Rough figures, taken from calculations and perturbed at random

compound	space group	system	method	remark	result
α-Al2O3	-	(C_Al–Ga_Al) defect complex	approximate HSE06	-	ε(2+/+) − Ev 0.77 eV
HfZrO4	Pc	Al on Zr's site next to Ta on Hf's site, an ordered alloy	approximate HSE06	-	binding energy of the complex (Al_Zr[0] + Ta_Hf[+] ⇌ (Al_Zr-Ta_Hf)[+], energy released on pairing) -0.12 eV
anatase TiO2	I41/amd	Al on Ti's site next to N on O's site	approximate HSE06	-	binding energy of the complex (EF at the CBM, energy released on pairing) -0.11 eV
diamond cubic Si	Fd-3m, No. 227	substitutional Au dopant neighboring interstitial vanadium	approximate HSE06	-	binding energy of the complex (neutral pair from neutral constituents, energy released on pairing) 1.84 eV
wurtzite GaN	-	(Mn_Ga–Si_Ga) defect complex	approximate HSE06	-	binding energy of the complex (EF at the CBM, energy released on pairing) 0.41 eV
Hf1 O4 Si1	I41/amd, No. 141	N hopping between interstitial positions, zircon-type, 3- charge state	approximate r2SCAN	-	energy barrier for migration along [0 1 0] 1.74 eV
wurtzite AlN	P63mc	C on N's site next to a vacancy of Al	approximate HSE06	C_N–v_Al(+4) can rearrange into a lower defect; C_N–v_Al(+4) may not be converged; C_N–v_Al(+3) can rearrange into a lower defect; C_N–v_Al(+3) may not be converged; C_N–v_Al can rearrange into a lower defect	ε(4+/3+) − Ev 0.57 eV
bixbyite In2O3	Ia-3, No. 206	(Si_In–Ti_In) defect complex	approximate HSE06	-	binding energy of the complex (Si_In[+] + Ti_In[+] ⇌ (Si_In-Ti_In)[2+], energy released on pairing) 0.25 eV
4H-SiC	-	(F_C–Si_C) defect complex	approximate HSE06	-	binding energy of the complex (neutral pair from neutral constituents, energy released on pairing) 1.08 eV
monoclinic Ga2O3	-	(Cl_O–In_Ga) defect complex	approximate HSE06	-	binding energy of the complex (EF at the CBM, energy released on pairing) 0.04 eV
quartz (SiO2)	P3221, No. 154	(C_O–Cu_i) defect complex	approximate HSE06	-	binding energy of the complex (C_O[-] + Cu_i[+] ⇌ (C_O-Cu_i)[0], energy released on pairing) 2.89 eV
cubic BAs	F-43m, No. 216	(Si_As–Si_As) defect complex	approximate HSE06	-	binding energy of the complex (EF at the VBM, energy released on pairing) -0.63 eV
antiferrodistortive SrTiO3	-	(Na_Sr–Na_Sr) defect complex	approximate HSE06	sensitive to the host's soft mode; the perfect host can distort, which the reference lacks; the host may rearrange around Na_Sr–Na_Sr(0)	ε(0/2-) − Ev 0.65 eV
Te1 Zn1	F-43m, No. 216	V_Te-mediated Se_Te diffusion, zinc-blende, neutral charge state	approximate r2SCAN	-	migration barrier in all three dimensions 1.53 eV
monoclinic HfO2	-	(Nb_Hf–V_Hf) defect complex	approximate HSE06	the host may rearrange around Nb_Hf–v_Hf(0); Nb_Hf–v_Hf can rearrange into a lower defect; the host may rearrange around v_Hf(0)	binding energy of the complex (neutral pair from neutral constituents, energy released on pairing) 2.52 eV
m-ZrO2	-	(Al_Zr–Hf_Zr) defect complex	approximate HSE06	the host may rearrange around Al_Zr–Hf_Zr(+1); the host may rearrange around Al_Zr(+1)	binding energy of the complex (Fermi level at the host's own trapped hole's level, energy released on pairing) 0.38 eV
zinc-blende GaAs	F-43m	Se on As's site next to a vacancy of As	approximate HSE06	Se_As–v_As can rearrange into a lower defect; v_As can rearrange into a lower defect	binding energy of the complex (Se_As[+] + V_As[+] ⇌ (Se_As-V_As)[2+], energy released on pairing) -0.32 eV
wurtzite ZnO	P63mc	Cu on Zn's site next to a vacancy of O	approximate HSE06	-	binding energy of the complex (neutral pair from neutral constituents, energy released on pairing) 0.02 eV
alpha-Ge	-	(In_Ge–In_Ge) defect complex	approximate HSE06	-	binding energy of the complex (EF at the VBM, energy released on pairing) -0.13 eV